Machine-learning estimates, not calculations

{"formula": "BeO(10-10) deposited on RbErO2(0001)", "xc": "surrogate r²SCAN+rVV10", "work of separation [J m⁻²]": 0.2}
{"formula": "ScAl3(111) deposited on CaGa4O7(110)", "xc": "surrogate r²SCAN+rVV10", "remark": "this method failed a lab check: work of separation", "work of separation [J m⁻²]": 2}
{"formula": "Pa-3 PdAs2(111) on P6/mmm YCu5(0001)", "xc": "surrogate r²SCAN+rVV10", "work of separation [J m⁻²]": 2.7}
{"formula": "MgCu2(100) deposited on Sr4P2O(001)", "xc": "surrogate r²SCAN+rVV10", "remark": "this method failed a lab check: work of separation", "work of separation [J m⁻²]": 2}
{"formula": "YMg(111) deposited on Th(100)", "xc": "surrogate r²SCAN+rVV10", "work of separation [J m⁻²]": 1.8}
{"formula": "VNi3(112) deposited on CaAgAs(10-10)", "xc": "surrogate r²SCAN+rVV10", "remark": "this method failed a lab check: work of separation", "work of separation [J m⁻²]": 2.8}
{"formula": "P63/mmc Ti3SiC2(0001) on C2/m MnPS3(001)", "xc": "surrogate r²SCAN+rVV10", "remark": "this method failed a lab check: work of separation", "work of separation [J m⁻²]": 3.3}
{"formula": "PdAs2(100) deposited on InP(110)", "xc": "surrogate r²SCAN+rVV10", "remark": "this method failed a lab check: work of separation", "work of separation [J m⁻²]": 1.2}
{"formula": "Ni2Si(001) deposited on Hf5Te4(110)", "xc": "surrogate r²SCAN+rVV10", "work of separation [J m⁻²]": 2.1}
{"formula": "Fe3Al(110) deposited on CuAl2(211)", "xc": "surrogate r²SCAN+rVV10", "work of separation [J m⁻²]": 3.4}
{"formula": "I4/mmm Mn2Au(110) on Pm-3m MgAg(111)", "xc": "surrogate r²SCAN+rVV10", "work of separation [J m⁻²]": 2.1}
{"formula": "hexagonal MoTe2(0001) deposited on KAuO2(001)", "xc": "surrogate r²SCAN+rVV10", "work of separation [J m⁻²]": 0.2}
{"formula": "P63/mmc NiSb(10-10) on R-3m RbDyO2(10-14)", "xc": "surrogate r²SCAN+rVV10", "remark": "this method failed a lab check: work of separation", "work of separation [J m⁻²]": 0.6}
{"formula": "P-62m CaAgP(10-10) on P-3m1 SrMg2N2(0001)", "xc": "surrogate r²SCAN+rVV10", "work of separation [J m⁻²]": 1.1}
{"formula": "K(110) on NaF(110) (rock salt structure)", "xc": "surrogate r²SCAN+rVV10", "remark": "this method failed a lab check: a work of adhesion's change between two substrates", "work of separation [J m⁻²]": 0.4}
{"formula": "ZnGeN2(100) deposited on HgCdO2(100)", "xc": "surrogate r²SCAN+rVV10", "work of separation [J m⁻²]": 1.4}
{"formula": "R3m InSe(0001) on Fm-3m PbS(100)", "xc": "surrogate r²SCAN+rVV10", "work of separation [J m⁻²]": 0.3}
{"formula": "Sr2NI(10-11) deposited on rhombohedral Al2O3(11-23)", "xc": "surrogate r²SCAN+rVV10", "work of separation [J m⁻²]": 1}
{"formula": "Zr(0001) on Cu2O(111) (cuprite structure)", "xc": "surrogate r²SCAN+rVV10", "remark": "this method failed a lab check: a work of adhesion's change between two substrates", "work of separation [J m⁻²]": 4.5}
{"formula": "PdGe(101) deposited on ZrNi3(10-10)", "xc": "surrogate r²SCAN+rVV10", "work of separation [J m⁻²]": 3.4}
{"formula": "V(100) deposited on PdSe2(001)", "xc": "surrogate r²SCAN+rVV10", "remark": "this method failed a lab check: work of separation", "work of separation [J m⁻²]": 3.4}
{"formula": "interface between Pt(111) and Si-terminated Ti3SiC2(0001)", "xc": "surrogate r²SCAN+rVV10", "remark": "this method has passed no lab check, and failed one on pairs that react", "work of separation [J m⁻²]": 4.7}
{"formula": "MoN(11-20) deposited on SrHg(110)", "xc": "surrogate r²SCAN+rVV10", "work of separation [J m⁻²]": 2}
{"formula": "SrCO3(101) deposited on BeS(110)", "xc": "surrogate r²SCAN+rVV10", "work of separation [J m⁻²]": 0.7}
{"formula": "BaHBr(001) deposited on GdGaO3(100)", "xc": "surrogate r²SCAN+rVV10", "work of separation [J m⁻²]": 0.4}
{"formula": "ZrSe2(0001) deposited on Sr4As2O(001)", "xc": "surrogate r²SCAN+rVV10", "work of separation [J m⁻²]": 0.6}
{"formula": "interface between Al(001) and TiN(001)", "xc": "surrogate r²SCAN+rVV10", "remark": "this method has passed no lab check, and failed one on pairs that react", "work of separation [J m⁻²]": 1.4}
{"formula": "TiH2(112) deposited on Pb(111)", "xc": "surrogate r²SCAN+rVV10", "work of separation [J m⁻²]": 1.3}
{"formula": "Fd-3m ScNi2(110) on Pm-3m MgPd(100)", "xc": "surrogate r²SCAN+rVV10", "work of separation [J m⁻²]": 3.6}
{"formula": "SrSn(010) deposited on CuAlSe2(101)", "xc": "surrogate r²SCAN+rVV10", "remark": "this method failed a lab check: work of separation", "work of separation [J m⁻²]": 0.9}
{"formula": "TeO2(100) deposited on TeO3(01-12)", "xc": "surrogate r²SCAN+rVV10", "work of separation [J m⁻²]": 0.8}
{"formula": "Fm-3m LaSe(100) on I-42m V3S(110)", "xc": "surrogate r²SCAN+rVV10", "work of separation [J m⁻²]": 1.7}